K3YPu2Se6 [C2/m], (100) surface by ML-r²SCAN+rVV10 => valence band maximum below the vacuum level 3.34 eV
Li3Cd2SiAs [P-4m2] by ML-r²SCAN+U => shear modulus 35.8 GPa
HfRh3/AlAs (001) by ML-r²SCAN with HSE06 band edges (remark: this method failed a lab check) => Schottky barrier Φn 0.85 eV
Ga4Nb10TcIO36 [P1] by ML-HSE => predicted energy gap 2.13 eV
Sc8PtGe2 [C2/m] by ML-r²SCAN => K0 79 GPa
CoNiP [P4/nmm] by ML-r²SCAN => resistivity ρ at 300 K 19.2 μΩ cm
amorphous Si44Ca41Y15 oxynitride with 47% N by ML-r²SCAN+rVV10 (remark: a learned potential made the glass) => Young's modulus 107 GPa
ScGaF6 [Fm-3m] by ML-PBE0 => E_form -3.47 eV per atom